Surrogate-model predictions

According to estimated HSE06, a nearest-neighbor pair of a tantalum atom occupying a hafnium site and substitutional beryllium on the hafnium sublattice in ferroelectric orthorhombic HfO2 (remark: shallow levels aren't counted) has a position of the 0/-1 level above the VBM of 1.28 eV.